These calculated values have been blurred a little, so none is exact.

The short answer is that the approximate r2SCAN+rVV10 with HSE06 band edges VBM of ThOSe relative to BaMg2Sb2 for tetragonal ThOSe(001) on top of trigonal BaMg2Sb2(0001) is -1.56 eV.
Density functional theory with approximate r2SCAN+rVV10 with HSE06 band edges puts the VBM of InGaP2 relative to PdS2 for tetragonal InGaP2(001) [zincblende (100)] on top of orthorhombic PdS2(001) at about -0.01 eV.
Density functional theory with approximate r2SCAN+rVV10 with HSE06 band edges puts the VBM of Li2CN2 relative to SnO2 for tetragonal Li2CN2(100) on top of tetragonal SnO2(110) at about 1.6 eV.
We consider cubic ZnS(100) on top of tetragonal Cu2WS4(001), for which the approximate r2SCAN+rVV10 with HSE06 band edges VBM of ZnS relative to Cu2WS4 is about 1.19 eV.
Next is trigonal Mg3Sb2(10-11) on top of tetragonal CdSnP2(110), where approximate r2SCAN+rVV10 with HSE06 band edges puts the VBM of Mg3Sb2 relative to CdSnP2 at about 0.23 eV.
We report the approximate r2SCAN+rVV10 with HSE06 band edges VBM of Sr3BiN relative to GdGaO3 for cubic antiperovskite Sr3BiN(110) on top of orthorhombic perovskite GdGaO3(100) (remark: 4f levels left out) as about 4.71 eV.
What does approximate r2SCAN+rVV10 with HSE06 band edges give for the VBM of Ca2Si relative to CdCN2 of orthorhombic Ca2Si(001) on top of rhombohedral CdCN2(01-12)? about 1.5 eV.
The VBM of Sr2TiO4 relative to MoSe2 obtained with approximate r2SCAN+rVV10 with HSE06 band edges for tetragonal Sr2TiO4(001) on top of hexagonal MoSe2(0001) is about -0.24 eV.
Approximate r2SCAN+rVV10 with HSE06 band edges | chalcopyrite CuInTe2(110) on top of rhombohedral KTbS2(10-14) (remark: 4f levels left out) | VBM of CuInTe2 relative to KTbS2 | about 1.8 eV
For hexagonal WS2(0001) on top of tetragonal ScVO4(101), we find the approximate r2SCAN+rVV10 with HSE06 band edges VBM of WS2 relative to ScVO4 to be about 1.43 eV.
What does approximate r2SCAN+rVV10 with HSE06 band edges give for the VBM of AgCuS relative to RbNdSe2 of Cmcm AgCuS(001) on R-3m RbNdSe2(0001) (remark: 4f levels left out)? about -0.57 eV.
For a system consisting of orthorhombic perovskite BaTiO3(100) on top of tetragonal CdZnTe2(001) [zincblende (100)], the approximate r2SCAN+rVV10 with HSE06 band edges VBM of BaTiO3 relative to CdZnTe2 is about -2.7 eV.
The approximate r2SCAN+rVV10 with HSE06 band edges prediction for the VBM of PbTiO3 relative to GaSb of tetragonal PbTiO3(100) on top of cubic GaSb(110) is -2.73 eV.
In the approximate r2SCAN+rVV10 with HSE06 band edges description of monoclinic Al2O3(100) on top of tetragonal Pb2ZrTiO6(110) [perovskite (100)], the VBM of Al2O3 relative to Pb2ZrTiO6 is -0.93 eV.
Our approximate r2SCAN+rVV10 with HSE06 band edges estimate of the VBM of BaNb2O6 relative to K2SO4 for C2221 BaNb2O6(010) on Pnma K2SO4(010) is 0.26 eV.
In approximate r2SCAN+rVV10 with HSE06 band edges, the VBM of CaBr2 relative to Cs2O associated with orthorhombic CaBr2(100) on top of rhombohedral Cs2O(0001) is -5.4 eV.
